These calculated values have been blurred a little, so none is exact

| formula | case | theory | E_bind for neutral defects (> 0 is attractive) [eV] |
|---|---|---|---|
| hexagonal lanthana | H in an interstitial position complexed with Al at the La position (H_i–Al_La) | approximate hybrid DFT (HSE06) | 0.73 |